# Properties predicted by machine learning for real and hypothetical materials (not simulated directly)

We ran ML-r2SCAN meta-GGA on Cr₃VSi in #160 and found that its αV/3 at 300 K is 8.5 ppm/°C.
We ran ML-r2SCAN meta-GGA on the a-SiO₂/a-HfO₂ heterostructure with a ternary oxide interlayer of 75 cation% Po and 25 cation% Rb (remark: a learned potential made the glass; this method failed a lab check; the HfO2 is largely crystalline) and found that its ΔVth is -1.218 V.